Approximate values: calculated results with some random noise added.

For Si incorporated on Al or Ga sites at the AlN/GaN(0001) heterojunction interface (incorporated dose: 2.85x10^14 at/cm2), the bulk-to-interface segregation energy ΔE_seg (AlN bulk reference) at the approximate HSE06 level of theory is about -0.4 eV.
What does approximate r2SCAN give for the interfacial segregation energy (Si bulk reference) of substitutional P on Ge or Si sites at the Ge/Si(001) interface (incorporated dose: 0.84x10^14 at/cm2)? 0.0 eV.
[approximate HSE06] The interfacial segregation energy (Si bulk reference) for Be replacing Ge or Si at the interface between Si0.5Ge0.5 and the Si(111) substrate (incorporated dose: 1.95x10^14 at/cm2) (remark: the alloy is an ordered stand-in) is -0.65 eV.
The approximate HSE06 functional places the bulk-to-interface segregation energy ΔE_seg (GaAs bulk reference) for Mg incorporated on Ga or In sites at the In0.25Ga0.75As/GaAs(001) heterojunction interface (incorporated dose: 1.56x10^14 at/cm2) at -0.2 eV.
We consider Na as an interstitial at the interface of Si0.5Ge0.5 on Si(111) (1.95×10¹⁴ per cm²) (remark: the alloy is an ordered stand-in), for which the approximate HSE06 interfacial segregation energy (Si bulk reference) is about -0.2 eV.
The table lists the approximate r2SCAN bulk-to-interface segregation energy ΔE_seg (AlN bulk reference) for Sn in place of Al or Ga at the interface of AlN on GaN(0001) (0.71×10¹⁴ per cm²) as about -0.13 eV.
Within the approximate r2SCAN approximation, the bulk-to-interface segregation energy ΔE_seg (GaAs bulk reference) for Cd incorporated on Al or Ga sites at the Al0.5Ga0.5As/GaAs(001) heterojunction interface (incorporated dose: 1.56x10^14 at/cm2) takes the value -0.05 eV.
The approximate HSE06 number for the bulk-to-interface segregation energy ΔE_seg (Si0.5Ge0.5 bulk reference) of P replacing Ge or Si at the interface between Si0.5Ge0.5 and the Si(001) substrate (incorporated dose: 1.69x10^14 at/cm2) (remark: the alloy is an ordered stand-in) is about -0.10 eV.
In approximate HSE06, the bulk-to-interface segregation energy ΔE_seg (GaAs bulk reference) associated with O incorporated on the As sublattice at the In0.25Ga0.75As-on-GaAs(001) interface (incorporated dose: 1.56x10^14 at/cm2) is -0.23 eV.
The table lists the approximate HSE06 bulk-to-interface segregation energy ΔE_seg (In0.5Ga0.5P bulk reference) for N incorporated on the P sublattice at the In0.5Al0.5P-on-In0.5Ga0.5P(001) interface (incorporated dose: 1.55x10^14 at/cm2) as about -0.63 eV.
For In in place of Ge or Si at the interface of Ge on Si0.25Ge0.75(001) (1.59×10¹⁴ per cm²) (remark: the alloy is an ordered stand-in), the approximate HSE06 bulk-to-interface segregation energy ΔE_seg (Si0.25Ge0.75 bulk reference) is about -0.1 eV.
The approximate HSE06 functional places the interfacial segregation energy (Si bulk reference) for interstitial copper at the interface of Si0.75Ge0.25 grown on (001)-oriented silicon (incorporated dose: 1.69x10^14 at/cm2) (remark: the alloy is an ordered stand-in) at about -0.03 eV.
In the approximate r2SCAN description of Zn in place of Ge or Si at the interface of Ge on Si(001) (1.69×10¹⁴ per cm²), the interfacial segregation energy (Si bulk reference) is about -0.8 eV.
If approximate HSE06 is used for substitutional Zn on Ge or Si sites at the Ge/Si(001) interface (incorporated dose: 1.69x10^14 at/cm2), the resulting interfacial segregation energy (Ge bulk reference) is about 0.08 eV.
Checked the approximate HSE06 bulk-to-interface segregation energy ΔE_seg (Si0.5Ge0.5 bulk reference) for interstitial oxygen at the interface of Si0.5Ge0.5 grown on (111)-oriented silicon (incorporated dose: 1.95x10^14 at/cm2) (remark: the alloy is an ordered stand-in) and got about 0.02 eV.
